Surrogate-model predictions

## tetragonal MoO₂(101)/hexagonal MoSe₂(0001) interface
ML-predicted r2SCAN+rVV10 results
remark: this method failed a lab check: work of separation
W_sep: 0.68 J/m²